1. interface of AlGaSb (Al content 93.75%) with AlSb grown on AlAs0.125Sb0.875(001): ML-HSE06 with spin–orbit coupling (remark: this method failed a lab check) hole barrier from the first layer into the second 0.03 eV